However they are worded, all statements below give machine-learned estimates of the named method's results, not calculations or measurements. Some random noise has been added.

The value we adopt for the ML-estimated r2SCAN segregation energy (energy change on moving the dopant from inside the semiconductor to its most stable interface site) of one B atom in place of a host Si atom located at the Si(100)/amorphous Ba$_{0.8}$La$_{0.2}$O$_{1.1}$ boundary (remark: an idealized interface; a learned potential made the glass) is -0.7 eV.
In ML-estimated r2SCAN, the interfacial segregation energy (energy at the preferred interface site, taking the semiconductor interior as zero) associated with Zr$_2$Si on Ge(111) with the C_Ge substitutional defect at the interface (remark: an idealized interface) is about -2.18 eV.
As for a substitutional Al atom at the junction of NbNi$_3$ and Si(111) (remark: an idealized interface), the dopant segregation energy (positive if the dopant prefers the semiconductor interior to every interface site) with ML-estimated r2SCAN comes out at -1.05 eV.
In ML-estimated r2SCAN, the minimum segregation energy (interface minus semiconductor interior, at the most favourable site) associated with interstitial Zn at an interface site in the LaIr$_2$ (relaxed from COD 2310884)/Si(110) stack (remark: an idealized interface) is -2.4 eV.
Here the solute segregation energy (energy with the dopant at its preferred interface site less that with it in the semiconductor) for the Al-on-Si substitution at the interface that Si(100) forms with YAs (remark: an idealized interface) is given by ML-estimated r2SCAN as -1.15 eV.
Method: ML-estimated r2SCAN; property: segregation energy (best interface site versus semiconductor bulk, negative values favour pile-up); structure: interstitial C at the interface of Si(100) with an overlayer of Na (remark: an idealized interface); value: -1.77 eV.
Next is a single vanadium interstitial at the junction of PdTe (relaxed from COD 1538227) and Si(111) (remark: an idealized interface), where ML-estimated r2SCAN puts the energy of segregation (dopant at the optimal interface site minus dopant in the semiconductor) at about -1.28 eV.
The segregation energy (best interface site versus semiconductor bulk, negative values favour pile-up) that ML-estimated r2SCAN assigns to Mo at an interstitial site at an interface site in the amorphous Al$_{0.7}$Ca$_{0.3}$O$_{1.35}$/SiGe$_3$(001) stack (remark: an idealized interface; a learned potential made the glass) is about -1.97 eV.
